Learned estimates of DFT results:

Calculations on Mo3Rh2 [P4/mbm] with ML-r2SCAN yield an electron-phonon resistivity at 300 K of 28.3 micro-ohm cm.
Calculations on BrCsLi8 [R3m] with ML-r2SCAN yield an electron-phonon resistivity at 300 K of 21.8 micro-ohm cm.
Calculations on Sn2Ta [P6222] with ML-r2SCAN yield an electron-phonon resistivity at 300 K of 61 micro-ohm cm.
With ML-r2SCAN, we obtain for BaLa2MgRu [P2/m] an electron-phonon resistivity at 300 K of 91 micro-ohm cm.
Calculations on BaMo4Sb12 [Im-3] with ML-r2SCAN yield an electron-phonon resistivity at 300 K of 214 micro-ohm cm.
With ML-r2SCAN, we obtain for La5MgY2 [Fmm2] an electron-phonon resistivity at 300 K of 154 micro-ohm cm.
With ML-r2SCAN, we obtain for Ag6Cu32K [P-3m1] an electron-phonon resistivity at 300 K of 4.37 micro-ohm cm.
Calculations on GaPtZr [P-62c] with ML-PBEsol+SOC yield an electron-phonon resistivity at 300 K of 184 micro-ohm cm.
With ML-PBEsol+SOC, we obtain for VCrZn4 [Pmmm] an electron-phonon resistivity at 300 K of 49 micro-ohm cm.
Calculations on Ba8In7Sr4 [P63/mmc] with ML-PBEsol+SOC yield an electron-phonon resistivity at 300 K of 238 micro-ohm cm.
Calculations on Ta3V2B6 [Cmmm] with ML-r2SCAN yield an electron-phonon resistivity at 300 K of 12.9 micro-ohm cm.
With ML-r2SCAN, we obtain for P3TeTm4 [Pmmm] an electron-phonon resistivity at 300 K of 18.5 micro-ohm cm.
With ML-r2SCAN, we obtain for Sb4Se5Ta31 [P4] an electron-phonon resistivity at 300 K of 133 micro-ohm cm.
With ML-r2SCAN, we obtain for CGaScZr2 [P4/mmm] an electron-phonon resistivity at 300 K of 33.7 micro-ohm cm.
With ML-PBEsol, we obtain for CaSc [R-3m] an electron-phonon resistivity at 300 K of 74 micro-ohm cm.
With ML-r2SCAN, we obtain for Ti2PtCu3 [Fddd] an electron-phonon resistivity at 300 K of 48 micro-ohm cm.